* Sr4Ti3SiB8O24 [R-3, no. 148]: ML-r²SCAN+rVV10 bulk modulus B_0 121 GPa
* YGa3Cu2Si30Mo16 [P4/mmm, no. 123]: ML-DFT-r2SCAN bulk modulus B_0 204 GPa
* Mo3Nb8ScC6 [I-42m, no. 121]: ML-DFT-r2SCAN bulk modulus B_0 236 GPa
* Be4Bi6O13 [Cm, no. 8]: ML-r²SCAN+U bulk modulus B_0 66 GPa
* Ga31Ba [R-3, no. 148]: ML-DFT-r2SCAN bulk modulus B_0 58 GPa
* AlAgTaHf [P4mm, no. 99]: ML-DFT-r2SCAN bulk modulus B_0 136 GPa
* Ru15B24P [P3m1, no. 156]: ML-DFT-r2SCAN bulk modulus B_0 310 GPa
* Zr2CN [C2/c]: ML-DFT-r2SCAN bulk modulus B_0 245 GPa